Estimates, from a fitted model

For each compound: ML-estimated formation enthalpy [eV/atom]; ML-estimated volume per atom [Å³]; ML-estimated maximum zone-centre phonon frequency [cm⁻¹]
AgP3: -0.07 19.82 506
dinickel germanide: -0.31 11.61 288
Ta2Mg4LiBaN7: -1.15 13.03 845
Pt2HoSi: -1.17 17.15 346
CuKSe2: -0.67 25.6 245
Ce1.94Tb0.06O2.949: -3.77 16.29 463
ZnLiH3 (Pnma, no. 62): -0.19 8.94 1542
Nd2C3N6: -0.82 13.98 2125
Al0.84Te0.7Se0.3: -0.69 29.1 423
Nb3S5: -1.25 17.95 435
Ru3Y: -0.13 16.67 261
SrClBr: -2.71 28.6 195
FeGa2: -0.16 13.72 285
Sr4Sb2O: -1.72 30.1 291
Pt2O (Fd-3m, no. 227): -0.10 14.06 490
ScCs2TeI3Cl6: -1.50 36.3 342
Sc11P3O24: -3.60 11.69 1023
InTeBr0.67Cl0.33 (Pnma, no. 62): -0.71 33.4 254
Mo2Se3: -0.63 19.42 306
OSb7: -0.23 27.5 317
YBrO: -3.31 20.2 528
Zn2VHO5: -1.91 11.29 2125
La0.76Ho0.24 (R-3m, no. 166): -0.06 35.2 125
Pr3V3CO14: -2.92 13.55 1247